Machine-learning estimates, not calculations

Q: What does ML-r2SCAN+rVV10 give for RbSmS2(0001) grown on CaBr2(100)?
A: The work of separation per unit area is 0.2 J/m^2.

Task: estimate the ML-r2SCAN+rVV10 result for NbGe2(10-10) grown on Cr3C(010).
Answer: work of separation per unit area 4.5 J/m^2

Task: estimate the ML-r2SCAN+rVV10 result for LaSF(101) grown on Si(100).
Answer: work of separation per unit area 1.5 J/m^2

Task: estimate the ML-r2SCAN+rVV10 result for ScPd3(100) grown on Ru7B3(10-10).
Answer: work of separation per unit area 3.9 J/m^2